Machine-learning estimates, not calculations

Crystal; Space group; System; Theory; Remark; Result
ferroelectric orthorhombic HfO2; -; Cu_Hf-C_O complex; surrogate HSE; -; complex binding energy (positive means attraction) for (C_O-Cu_Hf)^+4 formed from C_O^+6 + Cu_Hf^-2 3.87 eV
4H-SiC; -; H_i-Bi_Si complex; ML-HSE; shallow levels aren't counted; (0/-2) thermodynamic transition level above the valence band edge 2.97 eV
θ-Al2O3; -; diffusion of interstitial Mn, charge state +4; estimated r²SCAN; -; migration barrier 1.6 eV
wurtzite GaN; P63mc; As on N's site next to Hf on Ga's site; ML-predicted HSE; shallow levels aren't counted; (+2/+1) thermodynamic transition level above the valence band edge 0.04 eV